ML-r²SCAN+rVV10 gives R-3c alumina(01-12) with a P-3m1 BaMg2Bi2(0001) overlayer (remark: this method failed a lab check) a work of separation of 1.02 J/m². ML-r²SCAN+rVV10 gives Fd-3m magnesium aluminate (110) with a Pnma antimony selenide (100) overlayer (remark: this method failed a lab check) a work of separation of 0.52 J/m². ML-r²SCAN+rVV10 gives Aea2 Si2CN4(100) with a P-3m1 CaMg2As2(10-11) overlayer (remark: this method failed a lab check) a work of separation of 0.98 J/m². ML-r²SCAN+rVV10 gives Fd-3m LaRu2(111) on P-4m2 Ga2AsP(112) [zincblende (110)], fit 4 (remark: this method failed a lab check) a work of separation of 2.06 J/m². ML-r²SCAN+rVV10 predicts that Pnma gadolinium scandate (100) with a F-43m gallium nitride (110) overlayer, lattice match 2 (remark: this method failed a lab check) has a work of separation of 2.33 J/m². ML-r²SCAN+rVV10 gives F-43m lithium zinc phosphide (110) with an Ia-3 dysprosium oxide (110) overlayer (remark: this method failed a lab check) a work of separation of 1.40 J/m². ML-r²SCAN+rVV10 gives Cmc21 rubidium trisulfide (110) with a R-3m bismuth(0001) overlayer (remark: this method failed a lab check) a work of separation of 0.25 J/m². ML-r²SCAN+rVV10 gives Fm-3m Co2FeIn(110) with a F-43m boron phosphide (110) overlayer (remark: this method failed a lab check) a work of separation of 3.03 J/m². ML-r²SCAN+rVV10 gives R3m indium monoselenide (0001) with a R-3m SrSn2As2(0001) overlayer (remark: this method failed a lab check) a work of separation of 0.28 J/m². ML-r²SCAN+rVV10 gives Pm-3m MgAg(110) on Fm-3m MnS(100) (remark: this method failed a lab check) a work of separation of 0.81 J/m². ML-r²SCAN+rVV10 gives P-3m1 SrMg2Sb2(10-11) on R-3m GaGeTe(0001) (remark: this method failed a lab check) a work of separation of 0.30 J/m². ML-r²SCAN+rVV10 gives P6/mmm hafnium diboride (0001) with a P6/mmm yttrium disilicide (10-11) overlayer (remark: this method failed a lab check) a work of separation of 3.66 J/m². ML-r²SCAN+rVV10 predicts that Pnma calcium zirconate (010) with a P63/mmc silver aluminate (10-10) overlayer (remark: this method failed a lab check) has a work of separation of 1.06 J/m². ML-r²SCAN+rVV10 gives R3m MoS2(0001) on F-43m GaN(110) (remark: this method failed a lab check) a work of separation of 0.41 J/m². ML-r²SCAN+rVV10 gives R-3 ZnPdF6(01-12) with a Fm-3m lead sulfide (110) overlayer (remark: this method failed a lab check) a work of separation of 0.87 J/m². ML-r²SCAN+rVV10 gives Imma BaAg2(011) with a P-62m tantalum nitride (10-11) overlayer (remark: this method failed a lab check) a work of separation of 1.54 J/m². ML-r²SCAN+rVV10 predicts that Pm-3n trivanadium silicide (110) with a Pnma lanthanum gallate (001) overlayer (remark: this method failed a lab check) has a work of separation of 3.49 J/m². ML-r²SCAN+rVV10 predicts that Fm-3m magnesium selenide (100) with a P42/nmc Nb4O5(201) overlayer (remark: this method failed a lab check) has a work of separation of 1.08 J/m². ML-r²SCAN+rVV10 predicts that P3121 tellurium(10-10) with a P-4m2 AlInAs2(100) [zincblende (110)] overlayer (remark: this method failed a lab check) has a work of separation of 0.54 J/m². ML-r²SCAN+rVV10 gives I41/amd hafnium silicate (101) with a P4/mcc niobium tetratelluride (110) overlayer (remark: this method failed a lab check) a work of separation of 0.51 J/m². ML-r²SCAN+rVV10 predicts that P-3m1 platinum disulfide (0001) with a R-3m KErTe2(10-14) overlayer (remark: this method failed a lab check) has a work of separation of 0.35 J/m². ML-r²SCAN+rVV10 predicts that I41/amd scandium vanadate (101) with a R-3m nickel bromide (0001) overlayer (remark: this method failed a lab check) has a work of separation of 0.29 J/m². ML-r²SCAN+rVV10 gives I4/mcm ditantalum silicide (101) with a P21/c arsenic triselenide (010) overlayer (remark: this method failed a lab check) a work of separation of 2.44 J/m². ML-r²SCAN+rVV10 gives F-43m copper(I) iodide (110) with a R-3m barium orthovanadate (0001) overlayer (remark: this method failed a lab check) a work of separation of 0.22 J/m². ML-r²SCAN+rVV10 predicts that Pa-3 MgSe2(100) on Pnma PtSi(011) (remark: this method failed a lab check) has a work of separation of 1.16 J/m². ML-r²SCAN+rVV10 predicts that I41/a barium tungstate (001) with a P63/mmc Ti2AlC(0001) overlayer (remark: this method failed a lab check) has a work of separation of 2.35 J/m². ML-r²SCAN+rVV10 predicts that P21/c Ba2Bi2O5(10-1) with an I4/mmm Rb2HgO2(110) overlayer (remark: this method failed a lab check) has a work of separation of 0.48 J/m². ML-r²SCAN+rVV10 predicts that Fm-3m ThSe(100) on P4mm BaTiO3(210) (remark: this method failed a lab check) has a work of separation of 1.67 J/m². ML-r²SCAN+rVV10 predicts that P63/mmc Nb2AlC(0001) with a Fm-3m lithium hydride (100) overlayer (remark: this method failed a lab check) has a work of separation of 2.00 J/m². ML-r²SCAN+rVV10 gives F-43m BeTe(110) on P-4m2 AlInP2(100) [zincblende (110)] (remark: this method failed a lab check) a work of separation of 1.64 J/m². ML-r²SCAN+rVV10 gives Fd-3m silicon(110) with a Fm-3m lead fluoride (110) overlayer, lattice match 2 (remark: this method failed a lab check) a work of separation of 1.45 J/m². ML-r²SCAN+rVV10 predicts that Fm-3m magnesium sulfide (100) with a P21/m Ir4Si5(100) overlayer (remark: this method failed a lab check) has a work of separation of 0.95 J/m².